## Sn2Ni5Ir12 (space group R-3m), (10-11)-oriented surface
ML-r2SCAN results
energy of oxygen adsorption with the regularized-restored SCAN (r²SCAN) functional: 0.20 eV

## crystalline Hf3TaC4 on amorphous HfSiO4
ML-r2SCAN results
remark: a learned potential made the glass
rigid work of separation: 1.28 J m-2

## Pb (111)/C (110) (diamond structure) interface
ML-r2SCAN+rVV10 with HSE06 band edges results
n-SBH: 4.11 eV

## monolayer HfSe2 on Ru(10-11)
ML-r2SCAN+rVV10 with HSE06 band edges results
remark: this method failed a lab check
n-SBH: 0.29 eV

## Fe (space group Im-3m), dilute In impurity
ML-r2SCAN results
E_sol relative to the pure solute element: 1.20 eV

## Cs5Cu3I2Cl6 (space group Cmcm)
ML-r2SCAN and r2SCAN+rVV10 results
static dielectric constant: 6.11

## Pd3Pt (space group I4/mcm), (211)-oriented surface
ML-RPBE results
work function Φ: 4.88 eV

## Ti2TaBi (space group P4/nmm), (001) surface
ML-RPBE results
E_surf: 0.03 J m-2